Estimates, from a fitted model

For each compound: ML-estimated polycrystalline bulk modulus [GPa]; ML-estimated formation enthalpy [eV/at.]; ML-estimated hardness [GPa]
Sr3N, 21.7 -0.51 1.22
Pd7C3, 175 0.10 4.63
Zn₂CdAgF₇ (zinc cadmium silver fluoride), 82 -2.31 2.28
EuO<sub>4</sub>, 62 -1.79 4.32
MoAl<sub>2</sub>O<sub>6</sub>, 206 -2.74 13.9
RbInO2, 97 -1.82 3.71
NdFeAsO<sub>0.98</sub>F<sub>0.02</sub> (space group P4/nmm), 95 -1.94 4.92
Mo0.9O0.1, 270 -0.20 6.2
Nb0.7Ti0.3B1.97, 273 -0.88 28.1
Cs3Li4Cl7, 19.8 -2.22 0.368
Sr<sub>2</sub>CaZn<sub>2</sub>(BiO<sub>4</sub>)<sub>2</sub>, 72 -2.16 4.51
LuGa2Se4 (space group C2/m), 42.0 -1.21 2.47
CsEuFe<sub>4</sub>P<sub>4</sub>, 58 -0.74 6.1
TiNbMgC, 133 -0.52 5.0
Ni6Pb5, 90 -0.02 3.32
FeH<sub>2</sub>SeO<sub>5</sub> (space group C2/c), 45.8 -1.13 3.33
MgNb<sub>2</sub>Pb<sub>3</sub>S<sub>9</sub>, 44.8 -0.91 1.93
Cs<sub>2</sub>Na<sub>3</sub>Eu<sub>2</sub>Fe<sub>8</sub>As<sub>9</sub>, 37.0 -0.52 3.56
NbCo2Si2, 214 -0.58 12.2
YbCoPd<sub>5</sub>, 156 -0.40 3.20
AuHfMgC, 140 -0.61 4.77
KGa<sub>10</sub>H<sub>13</sub>Rh, 31.1 -0.14 2.52
PrRu₄B₁₂ (praseodymium ruthenium boride), 239 -0.40 23.9
La<sub>2</sub>H<sub>21</sub>Fe<sub>5</sub>, 64 -0.17 3.77